Machine-learning estimates, not calculations

* In (001) grown on YNiSb (110): surrogate r²SCAN+rVV10 (remark: this method failed a lab check: work of separation) work per unit area to separate the interface into two free surfaces 1.54 J/m2
* LaCu<sub>2</sub> (0001) grown on CuAl<sub>2</sub> (101): surrogate r²SCAN+rVV10 work per unit area to separate the interface into two free surfaces 2.88 J/m2
* TiSi<sub>2</sub> (001) [Fddd] grown on BaGeF<sub>6</sub> (11-20): surrogate r²SCAN+rVV10 (remark: this method failed a lab check: work of separation) work per unit area to separate the interface into two free surfaces 0.67 J/m2
* NiAs (10-11) grown on CuBSe<sub>2</sub> (110): surrogate r²SCAN+rVV10 (remark: this method failed a lab check: work of separation) work per unit area to separate the interface into two free surfaces 0.82 J/m2
* Cu<sub>3</sub>Al (001) grown on BaCO<sub>3</sub> (001): surrogate r²SCAN+rVV10 (remark: this method failed a lab check: work of separation) work per unit area to separate the interface into two free surfaces 0.51 J/m2
* LuIr<sub>2</sub> (110) grown on BaSe<sub>3</sub> (100): surrogate r²SCAN+rVV10 (remark: this method failed a lab check: work of separation) work per unit area to separate the interface into two free surfaces 2.59 J/m2
* HfH<sub>2</sub> (101) grown on LaOF (101): surrogate r²SCAN+rVV10 (remark: this method failed a lab check: work of separation) work per unit area to separate the interface into two free surfaces 0.84 J/m2
* Ta<sub>5</sub>Si<sub>3</sub> (110) grown on PtTe (0001): surrogate r²SCAN+rVV10 work per unit area to separate the interface into two free surfaces 2.21 J/m2
* Cu (111) on top of MgSiN<sub>2</sub> (100): surrogate r²SCAN+rVV10 (remark: this method failed its lab check) reversible work per unit area to separate the interface into two free surfaces 1.84 J/m2
* α-W (100) grown on MgB<sub>4</sub> (101): surrogate r²SCAN+rVV10 (remark: this method failed a lab check: work of separation) work per unit area to separate the interface into two free surfaces 3.84 J/m2
* SrAg<sub>5</sub> (10-10) grown on CuBS<sub>2</sub> (101): surrogate r²SCAN+rVV10 (remark: this method failed a lab check: work of separation) work per unit area to separate the interface into two free surfaces 1.74 J/m2
* trigonal La<sub>2</sub>O<sub>3</sub> (01-11) grown on Cs<sub>2</sub>SnCl<sub>6</sub> (111): surrogate r²SCAN+rVV10 work per unit area to separate the interface into two free surfaces 0.49 J/m2
* Cu<sub>3</sub>Au (111) on top of ZnO (11−20): surrogate r²SCAN+rVV10 (remark: this method failed a lab check: a work of adhesion's change between two substrates) reversible work per unit area to separate the interface into two free surfaces 1.33 J/m2
* La (111) on top of anatase-structured TiO<sub>2</sub> (101): surrogate r²SCAN+rVV10 (remark: this method failed a lab check: a work of adhesion's change between two substrates) reversible work per unit area to separate the interface into two free surfaces 2 J/m2
* Ni<sub>2</sub>Si (001) grown on CoGe<sub>2</sub> (111): surrogate r²SCAN+rVV10 work per unit area to separate the interface into two free surfaces 2.78 J/m2
* Pd (001) on top of Nb<sub>2</sub>C (01−11): surrogate r²SCAN+rVV10 (remark: this method has passed no lab check, and failed one on pairs that react) reversible work per unit area to separate the interface into two free surfaces 4.17 J/m2
* W<sub>5</sub>Si<sub>3</sub> (110) grown on Ba<sub>2</sub>PbO<sub>4</sub> (112): surrogate r²SCAN+rVV10 (remark: this method failed a lab check: work of separation) work per unit area to separate the interface into two free surfaces 3.16 J/m2
* V<sub>8</sub>N (100) grown on VN (100): surrogate r²SCAN+rVV10 work per unit area to separate the interface into two free surfaces 4.53 J/m2
* LaGa<sub>2</sub> (0001) grown on Mg<sub>2</sub>Si (111): surrogate r²SCAN+rVV10 (remark: this method failed a lab check: work of separation) work per unit area to separate the interface into two free surfaces 1.78 J/m2
* Bi (0001) grown on HfMo<sub>2</sub> (100): surrogate r²SCAN+rVV10 work per unit area to separate the interface into two free surfaces 2.3 J/m2
* Zr<sub>2</sub>InN (0001) grown on Sr<sub>2</sub>Ru<sub>3</sub>O<sub>10</sub> (10-1): surrogate r²SCAN+rVV10 work per unit area to separate the interface into two free surfaces 7.07 J/m2
* Pm-3m CuAu3(100) on P4/mmm NbIr(101): surrogate r²SCAN+rVV10 work per unit area to separate the interface into two free surfaces 3.55 J/m2
* I4/mmm Mn2Au(001) on R-3m NaScO2(10-14): surrogate r²SCAN+rVV10 (remark: this method failed a lab check: work of separation) work per unit area to separate the interface into two free surfaces 1.82 J/m2
* Co<sub>2</sub>MnSn (111) grown on BaPd (010): surrogate r²SCAN+rVV10 work per unit area to separate the interface into two free surfaces 1.96 J/m2
* P42/nmc HfO2(001) on Pnma GdAlO3(100): surrogate r²SCAN+rVV10 work per unit area to separate the interface into two free surfaces 2.23 J/m2
* VNi<sub>3</sub> (001) grown on NdS (100): surrogate r²SCAN+rVV10 work per unit area to separate the interface into two free surfaces 2.48 J/m2
* Pm-3m ZrRh3(111) on Pm-3m TmAu(110): surrogate r²SCAN+rVV10 work per unit area to separate the interface into two free surfaces 3.57 J/m2
* Hf<sub>2</sub>S (10-12) grown on V<sub>2</sub>B<sub>3</sub> (010): surrogate r²SCAN+rVV10 work per unit area to separate the interface into two free surfaces 3.86 J/m2
* Pt<sub>3</sub>Te<sub>4</sub> (0001) grown on cubic ZrO<sub>2</sub> (111): surrogate r²SCAN+rVV10 (remark: this method failed a lab check: work of separation) work per unit area to separate the interface into two free surfaces 0.35 J/m2
* I41/a CaWO4(001) on Fm-3m Cs2PtCl6(100): surrogate r²SCAN+rVV10 work per unit area to separate the interface into two free surfaces 0.21 J/m2
* LuMg (100) grown on MgPd (100): surrogate r²SCAN+rVV10 work per unit area to separate the interface into two free surfaces 3.74 J/m2
* CdF<sub>2</sub> (110) grown on CaCN<sub>2</sub> (01-12): surrogate r²SCAN+rVV10 work per unit area to separate the interface into two free surfaces 1.43 J/m2